Crystal	Space group	Case	Functional	Remark	Result
Ti4ZnCd2NiO12	P21/m	-	ML-r2SCAN+U	without LO-TO splitting	top zone-centre optical mode 772 cm-1
La5MnPb3	Pbcm	-	ML-r²SCAN	-	free-carrier plasma frequency 1.27 eV
As3 Hf3 Mo11 Si5	P2/m, no. 10	-	ML-r²SCAN	-	shear modulus G 108 GPa
La1 Nb1 O6 Se1	P312, no. 149	-	ML-r2SCAN+U	without LO-TO splitting	top zone-centre optical mode 745 cm-1
Ca2(BiO4)(OH)·3H2O	P21/c, no. 14	-	ML-r²SCAN	-	compression modulus 50.5 GPa
β-Al1.25Ga0.75O3/β-In0.25Ga1.75O3 interface (substrate: β-Al0.25In0.5Ga1.25O3(010))	-	-	an ML model of a dielectric-dependent hybrid + spin-orbit coupling	this method failed a lab check	band offset VBM(first layer) − VBM(second layer) -0.02 eV
amorphous Al54Zr26Sc20 oxide	-	-	ML-r2SCAN+rVV10	a learned potential made the glass	ΔE_form -3.46 eV atom⁻¹
As6 Si4 Sr3	P21/m, no. 11	-	ML-DD-r2SCANH with spin-orbit coupling	-	predicted bandgap 1.23 eV
2L-V2O5	-	-	ML-r2SCAN+rVV10	this method failed a lab check	work of separation 0.435 J/m²
Co2 Ga1 Zr2(2 1 1) surface	P4/mbm, no. 127	-	ML-r²SCAN	-	surface energy σ 1.87 J/m²
Mo(111)/1L WSi2N4	-	-	ML-r2SCAN+rVV10 with HSE06 band edges	this method failed a lab check	n-type Schottky barrier height 0.26 eV
Tl2Li2SnTe4	Ibam	-	ML-r²SCAN	-	predicted bandgap 0.85 eV
C10H16BrN2S4Sb	P-1, no. 2	-	ML-r2SCAN+rVV10	-	compression modulus 12.5 GPa
Ag5 Zn3(1 0 2) surface	P4/mmm, no. 123	-	ML-r²SCAN	-	surface energy σ 1.00 J/m²
lutetium oxide (Lu2O3)	P-3m1, no. 164	point defect Lu_i, growth conditions most conducive to defect formation	ML-r2SCAN with HSE06 band edges	further charges may be stable	energy of defect formation with the Fermi level at the gap centre 1.84 eV
Al1 Ga10 Pd17 Y12	P-62m, no. 189	-	ML-HSE	-	predicted bandgap 0.00 eV
Al4 B6 La5 O30 Sc5	Pbcm, no. 57	-	ML-r²SCAN	-	static εr 16.3
Al1 Au1 Ni1	P6/mmm, no. 191	-	ML-r²SCAN	-	predicted bandgap 0.00 eV
Ag1 Mn23 O48	P1, no. 1	-	ML-r²SCAN	-	predicted bandgap 0.32 eV
Cu1 K2 O10 P2 W1	P41212, no. 92	-	ML-r2SCAN+U	-	electron effective mass 17.8 mₑ
LaIr2/diamond(110) stack	-	-	ML-r2SCAN with HSE06 band edges	this method failed a lab check	n-type Schottky barrier height 4.07 eV
a-Al0.86Sc0.08Ta0.06O0.813N0.498	-	-	ML-r2SCAN with HSE06's shift	a learned potential made the glass; this method failed a lab check	predicted optical gap E_opt from Tauc extrapolation 4.26 eV
SiO2–largely disordered Zn3Nb interface	-	-	ML-r²SCAN	a learned potential made the glass; this method failed a lab check	effective gate work function φm,eff 3.99 eV
TaSi2 on BeTe(110)	-	-	ML-r²SCAN	-	interface energy 1.72 J/m²